Estimates for ideal, clean interfaces

Crystal; Functional; Remark; Work of separation [J/m²]
rock-salt TbTe(100) on tetragonal BaS3(001); ML-estimated r2SCAN+rVV10; this method failed a lab check: work of separation; 1.05
orthorhombic Y3Ge4(001) on cubic HfRu(110); ML-estimated r2SCAN+rVV10; -; 2.87